Surrogate-model predictions

With ML-r²SCAN+rVV10, we obtain for SnSe₂(0001) covered by RbLuO₂(0001) a separation work of 0.51 J/m².